Estimates from a network trained on simulations (not simulated directly):

When Cd (0001) deposited on HfO$_{2}$ (101) (tetragonal zirconia type) is calculated with ML-r2SCAN+rVV10 (remark: this method failed a lab check), the work of interfacial separation per unit area is 0.51 J/m².

We ran ML-r2SCAN+rVV10 on TiAl (101) deposited on γ-LiAlO2-structured LiAlO$_{2}$ (100) (remark: this method failed a lab check) and found that its work of interfacial separation per unit area is 0.78 J/m².

We ran ML-r2SCAN+rVV10 on Cu$_{3}$Au (111) deposited on rock salt-structured KBr (110) (remark: this method failed a lab check) and found that its work of interfacial separation per unit area is 0.47 J/m².

We ran ML-r2SCAN+rVV10 on Pb(001) on V-ended V3Si(001) (A15 structure) (remark: this method failed a lab check) and found that its work of interfacial separation per unit area is 2.01 J/m².

We ran ML-r2SCAN+rVV10 on Li (110) deposited on rhenium trioxide-structured ReO$_{3}$ (110) (remark: this method failed a lab check) and found that its work of interfacial separation per unit area is 3.41 J/m².

When CuPd (110) deposited on V-ended A15-structured V$_{3}$Si (001) is calculated with ML-r2SCAN+rVV10 (remark: this method failed a lab check), the work of interfacial separation per unit area is 4.09 J/m².

When K (110) deposited on Ga$_{2}$O$_{3}$ (010) (β-gallia type) is calculated with ML-r2SCAN+rVV10 (remark: this method failed a lab check), the work of interfacial separation per unit area is 1.26 J/m².

We ran ML-r2SCAN+rVV10 on Ce(001) on Al2O3(100) (β-gallia structure) (remark: this method failed a lab check) and found that its work of interfacial separation per unit area is 0.74 J/m².